formula	symmetry	case	method	remark	result
amorphous Sr0.9Ga0.1O1.05 on GaP	-	-	ML-r2SCAN with hybrid band edges	a learned potential made the glass; this method failed a lab check	ΔEc (Sr₀.₉Ga₀.₁O₁.₀₅ relative to GaP) 0.6 eV
Sr₃Pt₃Cu(010) surface	C2/m	-	an ML model of the study of adsorption in HSE06 (starting from r2SCAN's structures)	-	CO adsorption energy (HSE06) -1.7 eV
LaAlO₃/NaTaO₃ heterojunction, strained to LaAlO₃ (001)	-	-	an ML model of a dielectric-dependent hybrid + spin-orbit coupling	this method failed a lab check	hole barrier from LaAlO₃ into NaTaO₃ 0.3 eV
Bi₃HoTe₆	I4/mcm	-	ML-r2SCAN+rVV10	without LO-TO splitting	top zone-centre optical mode 151 cm-1
a-B₀.₄₈Si₀.₄₄Al₀.₀₈O₀.₇₂N₀.₆₇	-	-	ML-r2SCAN+rVV10	a learned potential made the glass	E-modulus 109 GPa
TaAs(001) [I4₁md]/Sb₂AsS₂(20-1) [C2/m] Schottky contact	-	-	ML-r2SCAN+rVV10 with HSE06 band edges	this method failed a lab check	Schottky barrier to the conduction band 0.4 eV
a-GeO₂–SiO₂–Ta₂O₅ (67.7 mol% GeO₂, 28.1 mol% SiO₂, 4.2 mol% Ta₂O₅)	-	-	ML-r²SCAN	a learned potential made the glass	dielectric constant κ (static) 5.7
Hf₆CoSi₂	P-62m	-	ML-r²SCAN	-	average linear thermal expansivity at T = 300 K 8 ppm/K
BaGaH₅	Pnma	-	ML-r²SCAN	without LO-TO splitting	top zone-centre optical mode 1827 cm-1
Ga₂SbAs	P-4m2	Si dopant on an As site, in the growth that favours it most	ML-r2SCAN+rVV10 with HSE06 band edges	further charges may be stable	energy of defect formation with the Fermi level at the gap centre 0.2 eV
KNaSe	P4/nmm	Ba dopant on a K site, in the growth that favours it most	ML-r2SCAN+rVV10 with HSE06 band edges	further charges may be stable	energy of defect formation with the Fermi level at the gap centre -0.6 eV
Cs₁₆CdHg₇I₈Br₂₄(010) surface	Cm	-	ML-r²SCAN	-	surface energy per unit area 0.1 J/m^2
cesium peroxide (Cs₂O₂)	Immm	-	ML-r²SCAN	without LO-TO splitting	top zone-centre optical mode 818 cm-1
Hg2GeSe4	C2/m	(40-1) surface	ML-r2SCAN+rVV10	-	surface energy per unit area 0.3 J/m^2
SmSnB4	I4/mmm	-	ML-r²SCAN	-	intrinsic resistivity at 300 K 16 micro-ohm cm
La₈GaAl₇O₂₄(210) surface	Pm-3m	-	ML-r²SCAN	-	VBM depth below vacuum 5.8 eV
Nb₆C₅(110) [C2/m]/HfS₂(0001) [P-3m1] Schottky contact	-	-	ML-r2SCAN+rVV10 with HSE06 band edges	this method failed a lab check	Schottky barrier to the conduction band 0.3 eV
InAlAs₂(001) contacted by LaRu₂	-	-	ML-r2SCAN with HSE06 band edges	this method failed a lab check	Schottky barrier to the conduction band 0.2 eV
NbN(100) [Fm-3m]/GaSb(100) [F-43m] Schottky contact, coincidence cell 2	-	-	ML-r2SCAN+rVV10 with HSE06 band edges	this method failed a lab check	Schottky barrier to the conduction band 0.6 eV
Ta3Co3Mo12P2Ir2	P21	-	ML-HSE	-	predicted bandgap 0.0 eV
Zn3Te2Se	Cmc21	(310) surface	ML-r²SCAN	-	surface energy per unit area 0.3 J/m^2
α-lanthanum sulfide(101) surface	-	-	ML-r²SCAN	-	surface energy per unit area 0.7 J/m^2
PbHfO₃/Ba₀.₅Sr₀.₅Zr₀.₅Ge₀.₅O₃ heterojunction, strained to SrTiO₃ (001)	-	-	an ML model of a dielectric-dependent hybrid + spin-orbit coupling	this method failed a lab check	hole barrier from PbHfO₃ into Ba₀.₅Sr₀.₅Zr₀.₅Ge₀.₅O₃ 1.3 eV
monolayer SnSe₂ supported on Rh(111)	-	-	ML-r2SCAN+rVV10 with HSE06 band edges	this method failed a lab check	Schottky barrier to the conduction band 0.1 eV